Calculated results with some random noise added

Hf on Si's site next to a vacancy of Si in alpha-quartz SiO2 (P3221) was studied in approximate HSE06 (remark: a lower state of Hf_Si–v_Si(+1) may be missing; Hf_Si–v_Si can rearrange into a lower defect), where its donor level (1+/0) below E_c equals 6.48 eV.
Fluorine in an interstitial position complexed with sulfur substituting for oxygen in monoclinic HfO2 (P21/c) was studied in approximate HSE06 (remark: S_O–F_i can rearrange into a lower defect), where its double donor level (2+/1+) below E_c equals 4.2 eV.
A nitrogen-site vacancy complexed with yttrium substituting for aluminum in wurtzite AlN was studied in approximate HSE06, where its double acceptor level (1-/2-) below E_c equals 0.83 eV.
Within approximate HSE06, phosphorus substituting for germanium complexed with arsenic substituting for silicon in zinc-blende Si0.5Ge0.5 (chemically ordered alloy) (remark: As_Si–P_Ge(+2) can rearrange into a lower defect; As_Si–P_Ge can rearrange into a lower defect) is found to have a double donor level (2+/1+) below E_c of 1.06 eV.